Estimates from a network trained on simulations for real and hypothetical materials

With ML-r²SCAN+U, we obtain for the neutral O vacancy in Mn2Nb3O8 [C2/m, #12] a change of the net moment by a vacancy of 0.000 μB.

Calculations on a neutral Pt vacancy in Pt3Cd [Pm-3m] with ML-r²SCAN yield a change of the net moment by a vacancy of 0.000 μB.

With ML-r²SCAN, we obtain for the neutral Sc vacancy in NiSc [Pm-3m, #221] a change of the net moment by a vacancy of 0.002 μB.

With ML-r²SCAN, we obtain for the neutral Co vacancy in TiMnCoGa [F-43m, #216] a change of the net moment by a vacancy of -0.711 μB.

Calculations on the neutral Te vacancy in MgCd3Te4 [P-4m2, #115] with ML-r²SCAN yield a change of the net moment by a vacancy of 0.001 μB.

Calculations on the neutral Ag vacancy in K2Ag2HfTe4 [P42/mcm, #132] with ML-r²SCAN+rVV10 yield a change of the net moment by a vacancy of 0.001 μB.

With ML-r²SCAN+U, we obtain for the neutral O vacancy in MgAlGaO4 [Cmm2, #35] a change of the net moment by a vacancy of 0.002 μB.

Calculations on the neutral Al vacancy in Nb5Al2B4 [Immm, #71] with ML-r²SCAN yield a change of the net moment by a vacancy of 0.000 μB.

Calculations on the neutral O vacancy in Sc2HfGeO4(AsO4)2 [Imma, #74] with ML-r²SCAN yield a change of the net moment by a vacancy of 0.000 μB.

Calculations on the neutral P vacancy in LuBP2 [P63/mmc, #194] with ML-r²SCAN yield a change of the net moment by a vacancy of -0.001 μB.

With ML-r²SCANh, we obtain for the neutral O vacancy in SmPO4 [P21/c, #14] (remark: 4f moments left out) a change of the net moment by a vacancy of -0.006 μB.

Calculations on the neutral O vacancy in C15H12CuIN2O [P-1, #2] with ML-r²SCAN+rVV10 yield a change of the net moment by a vacancy of 0.007 μB.

With ML-r²SCAN+U, we obtain for the neutral O vacancy in Nd3SmFe4O12 [Pm, #6] (remark: 4f moments left out) a change of the net moment by a vacancy of -0.007 μB.

With ML-r²SCAN, we obtain for the neutral N vacancy in RbHf5N6 [P-6m2, #187] a change of the net moment by a vacancy of 0.000 μB.

With ML-r²SCAN+rVV10, we obtain for the neutral S vacancy in InSiPS [Pmn21, #31] a change of the net moment by a vacancy of -0.001 μB.

With ML-r²SCAN, we obtain for the neutral Ni vacancy in EuNiZn4 [Cmcm, #63] a change of the net moment by a vacancy of 0.056 μB.

Calculations on the neutral Ag vacancy in Ag2CaSiS4 [I-4, #82] with ML-r²SCAN yield a change of the net moment by a vacancy of -0.003 μB.

Calculations on the neutral Zn vacancy in Sr3Ag3Zn [P4/mmm, #123] with ML-r²SCAN yield a change of the net moment by a vacancy of 0.002 μB.

With ML-r²SCAN, we obtain for the neutral In vacancy in Gd2Pd2In [P4/mbm, #127] a change of the net moment by a vacancy of 0.013 μB.

Calculations on the neutral O vacancy in Ti12Ga3Bi4NO12 [Amm2, #38] with ML-r²SCAN yield a change of the net moment by a vacancy of 0.004 μB.

With ML-r²SCAN+rVV10, we obtain for the neutral P vacancy in CsPS2 [C2/m, #12] a change of the net moment by a vacancy of 1.035 μB.

With ML-r²SCAN+rVV10, we obtain for the neutral S vacancy in Hg4TeS3 [R3m, #160] a change of the net moment by a vacancy of -0.001 μB.

With ML-r²SCAN, we obtain for the neutral Ga vacancy in Y8Ga7 [Fm-3m, #225] a change of the net moment by a vacancy of 0.002 μB.

With ML-r²SCAN, we obtain for the neutral O vacancy in NiMnO3 [P-1, #2] a change of the net moment by a vacancy of 1.594 μB.

Calculations on the neutral N vacancy in Ti3SbN [Cmcm, #63] with ML-r²SCAN yield a change of the net moment by a vacancy of 0.003 μB.

With ML-r²SCAN, we obtain for a neutral O vacancy in Ca14Ni7O27 [Immm] a change of the net moment by a vacancy of 0.503 μB.

Calculations on the neutral O vacancy in Mn2ScCr3O8 [R-3m, #166] with ML-r²SCAN+U yield a change of the net moment by a vacancy of -0.007 μB.

Calculations on a neutral In vacancy in In3SbTe3 [R3m] with ML-r²SCAN+rVV10 yield a change of the net moment by a vacancy of 0.001 μB.

Calculations on a neutral O vacancy in BiCoPdO6 [P-31c] with ML-r²SCAN yield a change of the net moment by a vacancy of -0.001 μB.

With ML-r²SCAN, we obtain for the neutral Pd vacancy in LaPdIn [Pbca, #61] a change of the net moment by a vacancy of 0.001 μB.

Calculations on the neutral Se vacancy in Tl8Ru8Se27 [C2, #5] with ML-r²SCAN+U yield a change of the net moment by a vacancy of 0.008 μB.

Calculations on the neutral N vacancy in Hf5N2 [C2/c, #15] with ML-r²SCAN yield a change of the net moment by a vacancy of 0.000 μB.